Neural-network predictions.

Calculations on BaPu4Po5 (space group I4/mmm) with ML-r2SCAN+rVV10 yield an elastic constant C$_{33}$ of 88 GPa.